* CsAgZrS3 (No. 11), (100) surface plane: ML-r2SCAN+rVV10 ionization potential (IP) 2.05 eV